Formula  Symmetry  System  Method  Ionisation energy [eV]
Ca2PbO4 (calcium lead oxide)  I4/mmm  (001)-oriented surface  ML-r2SCAN  5.19